Calculated results with some random noise added

With approximate HSE, we obtain for La on Hf's site next to a vacancy of O in monoclinic HfO2 in P21/c a complex binding energy for La_Hf¹⁻ + V_O²⁺ → (La_Hf–V_O)¹⁺ (positive means attraction) of 1.46 eV.